Estimated by a model fitted to DFT

LaN(100) covered by SnO2(100) was studied in ML-estimated r2SCAN+rVV10, where its work of separation W_sep equals 1.38 J/m². NiSb2(101) covered by VP(10-10) was studied in ML-estimated r2SCAN+rVV10, where its work of separation W_sep equals 1.93 J/m². Pb(111) covered by WSi2(110) was studied in ML-estimated r2SCAN+rVV10, where its work of separation W_sep equals 1.7 J/m². Pd(001) on TaN-ended Ta2N(11−21) (ε-Fe2N structure) was studied in ML-estimated r2SCAN+rVV10 (remark: this method has passed no lab check, and failed one on pairs that react), where its work of separation W_sep equals 4.65 J/m².